Ca4NbGa3FeBrO12 (I4/mmm) / ML-r2SCAN / spin-wave bandwidth 44 meV